{"compound": "CdNiSe₂", "space_group": "P4̄m2", "method": "ML-r2SCAN and r2SCAN+rVV10", "optical dielectric constant": 9.2}
{"compound": "Ba₂SnI₆", "space_group": "Immm", "method": "ML-r2SCAN", "optical dielectric constant": 4.72}